In2Ni6BiIrPd8 (I4mm), Pd and Bi on each other's sites, charge: 0 / ML-r²SCAN / energy to exchange two nearby atoms: 0.68 eV
Sc4Co9Ni3H8 (P4/mmm), Sc and Ni on each other's sites, charge: 0 / ML-r²SCAN / energy to exchange two nearby atoms: 2.13 eV
Y3Al5O12 (Ia-3d), Al and Y on each other's sites, charge: 0 / ML-r²SCAN / energy to exchange two nearby atoms: 3.56 eV
ScIn3 (Pm-3m), In and Sc on each other's sites, charge: 0 / ML-r²SCAN / energy to exchange two nearby atoms: 1.72 eV
trigonal ordered Ta0.5Nb1.5InC (P3m1), single Ta ↔ In site swap, charge: 0 / ML-r2SCAN+rVV10 / energy to exchange two nearby atoms: 2.66 eV
orthorhombic NiPS (Pca2_1), single Ni ↔ S site swap, charge: 0 / ML-r²SCAN / energy to exchange two nearby atoms: 3.34 eV
Np3Se4 (I-43d), Np and Se on each other's sites, charge: 0 / ML-r2SCAN+rVV10 / energy to exchange two nearby atoms: 7.13 eV
Ba3SiO (Imma), Ba and Si on each other's sites, charge: 0 / ML-r²SCAN / energy to exchange two nearby atoms: 5.54 eV
tetragonal Ag2NiY2 (I4/mmm), single Ni ↔ Ag site swap, charge: 0 / ML-r²SCAN / energy to exchange two nearby atoms: 0.37 eV
monoclinic NaGeNbO5 (C2/c), single Ge ↔ Nb site swap, charge: 0 / ML-r²SCAN / energy to exchange two nearby atoms: 1.04 eV
monoclinic In3Co3P4 (Pm), single In ↔ P site swap, charge: 0 / ML-r2SCAN+rVV10 / energy to exchange two nearby atoms: 1.42 eV
monoclinic C17H19ClN2O3 (C2), single Cl ↔ C site swap, charge: 0 / ML-r²SCAN / energy to exchange two nearby atoms: 2.60 eV